Estimated by a model fitted to DFT

compound	functional	remark	W_sep [J/m²]
Pnma IrSi(010) on Pm-3m SrTl(110)	ML-r2SCAN+rVV10	-	2.3
orthorhombic LaRh(001) on top of orthorhombic Ag₃Sn(001)	ML-r2SCAN+rVV10	-	1.9
Nb(110) bonded to CoSi(001)	ML-r2SCAN+rVV10	this method has passed no lab check, and failed one on pairs that react	4.3
C2/m MgV2O6(001) on P63mc BeO(10-10)	ML-r2SCAN+rVV10	-	1.1
Fm-3m Cu(111) on C2/c Cu6Sn5(110)	ML-r2SCAN+rVV10	-	2.4
Ni(001) bonded to SrO(110)	ML-r2SCAN+rVV10	this method failed a lab check: a work of adhesion's change between two substrates	1.7
P63/mmc Ti2AlN(0001) on Fm-3m K2Te(111)	ML-r2SCAN+rVV10	this method failed a lab check: work of separation	1
B20 PdGa(110) on top of trigonal SiO₂(01-11)	ML-r2SCAN+rVV10	this method failed a lab check: work of separation	1.3
FeB-type ZrGe(001) on top of monoclinic Ta₂O₅(110)	ML-r2SCAN+rVV10	this method failed a lab check: work of separation	1.2
L21 Co₂FeAl(110) on top of monoclinic Bi₂In₄S₉(100)	ML-r2SCAN+rVV10	this method failed a lab check: work of separation	1.3
cubic MgAg(100) on top of hexagonal Hf(10-11)	ML-r2SCAN+rVV10	-	2.8
C49 ZrSi₂(021) on top of cubic ZnSe(110)	ML-r2SCAN+rVV10	this method failed a lab check: work of separation	0.8
hexagonal NbAu₂(11-20) on top of TaN(11-20) (P-6m2)	ML-r2SCAN+rVV10	-	3.8
Be(0001) bonded to ZrN(001)	ML-r2SCAN+rVV10	this method has passed no lab check, and failed one on pairs that react	2.3
I41/amd Sn(110) on I4/mcm Mo2B(211)	ML-r2SCAN+rVV10	-	2.7
Bi(0001) bonded to PdCoO₂(01−12)	ML-r2SCAN+rVV10	this method has passed no lab check, and failed one on pairs that react	0.8
fcc Rh(111) on top of tetragonal BaCu₂O₂(001)	ML-r2SCAN+rVV10	this method failed a lab check: work of separation	1.6
cubic HfC(100) on top of cubic LaMg(110)	ML-r2SCAN+rVV10	-	2.2
rock-salt InTe(100) on top of cubic HoTe(100)	ML-r2SCAN+rVV10	-	1.1
P63/mmc Ru(0001) on R-3m KErS2(10-11)	ML-r2SCAN+rVV10	this method failed a lab check: work of separation	1.3
hcp Tl(0001) on top of cubic TiCoSb(110)	ML-r2SCAN+rVV10	this method failed a lab check: work of separation	1.4
hexagonal Nb₂AlC(0001) on top of cubic K₂Se(110)	ML-r2SCAN+rVV10	this method failed a lab check: work of separation	1.3
orthorhombic Nb₂B₃(010) on top of rutile IrO₂(110)	ML-r2SCAN+rVV10	-	4.9
cubic LaCd(100) on top of SiC(100) (F-43m)	ML-r2SCAN+rVV10	this method failed a lab check: work of separation	4.3
hexagonal NaO(10-10) on top of cubic BaZrO₃(110)	ML-r2SCAN+rVV10	-	2
β-TeO₃(01-12) on top of rhombohedral CuInO₂(11-20)	ML-r2SCAN+rVV10	-	1.6
P-6m2 NbN(10-11) on P-4m2 AlInP2(112) [zincblende (110)]	ML-r2SCAN+rVV10	this method failed a lab check: work of separation	2.5
cubic SiC₂N₄(100) on top of cubic YNiBi(110)	ML-r2SCAN+rVV10	-	1.1
tetragonal CoSn₂(110) on top of rhombohedral AlF₃(01-12)	ML-r2SCAN+rVV10	this method failed a lab check: work of separation	0.4
fcc Pt(110) on top of L10 MnPt(001)	ML-r2SCAN+rVV10	-	5.2
fcc Cu(100) on top of orthorhombic Sr₂SnS₄(100)	ML-r2SCAN+rVV10	this method failed a lab check: work of separation	1
face-centered cubic Ag(100) on top of fluorite-type PrH₂(111)	ML-r2SCAN+rVV10	-	1.4